Surrogate-model predictions

| formula | system | functional | remark | (0/1-) acceptor level above the valence band [eV] |
|---|---|---|---|---|
| monoclinic HfO₂ | tin on the hafnium site complexed with lithium on the hafnium site | estimated hybrid DFT (HSE06) | shallow levels aren't counted | 1.1 |